A fitted model's guesses for possibly hypothetical materials:

Q: What does ML-RPBE give for the (001) face of AuCoMg2Sb2 [P-4m2]?
A: The energy of carbon adsorption with the revised Perdew–Burke–Ernzerhof (RPBE) functional is 3.95 eV.

Task: estimate the ML-RPBE result for the (115) face of AgCo [P4/mmm].
Answer: OH adsorption energy (RPBE) 0.02 eV